Learned estimates of DFT results for materials that may not exist.

Compound  Space group  Theory  max. polar LO freq. [cm-1]
Ra₂Zr₂Cd₄GeO₁₂  R3, rhombohedral  ML-DFT-r2SCAN  709
Zn₂Bi₂O₂Te₃  C2/m, monoclinic  ML-r²SCAN and r²SCAN+rVV10  554
Cs2Cd3S4  Ibam  ML-r²SCAN+rVV10 and r²SCAN  308
YZn₄GaP₂N₈  Pmn2₁, orthorhombic  ML-DFT-r2SCAN  1015